Neural-network predictions for real and hypothetical materials (not simulated directly):

ML-r²SCAN with HSE06 band edges run on TaZnInGeN4 (P21), O on N's site (remark: further charges may be stable) finished: (+/0) charge transition level above the VBM = 2.13 eV
ML-DD-RSH-CAM run on trigonal SrAl₂C₂ (P3̄m1), interstitial H (remark: further charges may be stable) finished: (+/0) charge transition level above the VBM = 1.33 eV
ML-HSE06 run on trigonal Sm₆Ge₃Se₁₄ (P3), Sc substitutional on Sm (remark: further charges may be stable; 4f levels left out) finished: (+/0) charge transition level above the VBM = 0.09 eV
ML-HSE06 run on triclinic B₂Te₄As₆W₃ (P1), I substitutional on Te (remark: further charges may be stable) finished: (+/0) charge transition level above the VBM = 1.00 eV
ML-DD-RSH-CAM run on cubic sodium selenide (Fm3̄m), interstitial Li (remark: further charges may be stable) finished: (+/0) charge transition level above the VBM = 4.19 eV
ML-HSE06 run on orthorhombic Ca₂ZnO₃ (Cmc2₁), Fe substitutional on Zn (remark: further charges may be stable) finished: (+/0) charge transition level above the VBM = 2.88 eV
ML-DD-RSH-CAM run on rhombohedral Sr₃Sc₄O₉ (R32), O vacancy defect (remark: further charges may be stable) finished: (+/0) charge transition level above the VBM = 4.95 eV
ML-r²SCAN with HSE06 band edges run on orthorhombic bismuth tungstate (P2₁2₁2₁), W on the Bi site (remark: further charges may be stable) finished: (+/0) charge transition level above the VBM = 3.10 eV
ML-DD-RSH-CAM run on tetragonal Mg₂TiS₄ (P4₁22), Nb substitutional on Ti (remark: further charges may be stable) finished: (+/0) charge transition level above the VBM = 1.63 eV
ML-HSE06 run on monoclinic AuAsO₄ (C2/c), Tl substitutional on O (remark: further charges may be stable) finished: (+/0) charge transition level above the VBM = 2.05 eV
ML-r²SCAN with HSE06 band edges run on orthorhombic Ca₂ScGaO₅ (Ima2), Ga vacancy defect (remark: further charges may be stable) finished: (+/0) charge transition level above the VBM = 0.80 eV
ML-HSE06 run on monoclinic GaFe₂As₃ (Cc), As interstitial (remark: further charges may be stable) finished: (+/0) charge transition level above the VBM = 0.57 eV
ML-HSE06 run on tetragonal Zr₃SnO₈ (I4̄2m), Sn interstitial (remark: further charges may be stable) finished: (+/0) charge transition level above the VBM = 4.03 eV
ML-r²SCAN with HSE06 band edges run on tetragonal Sr₂LuNbO₆ (I4/m), interstitial H (remark: further charges may be stable) finished: (+/0) charge transition level above the VBM = 4.04 eV
ML-HSE06 run on TlPt2Se3 (P-3m1), P on Se's site (remark: further charges may be stable) finished: (+/0) charge transition level above the VBM = 0.08 eV
ML-HSE06 run on monoclinic zirconium triselenide (P2₁/m), Cl substitutional on Se (remark: further charges may be stable) finished: (+/0) charge transition level above the VBM = 1.01 eV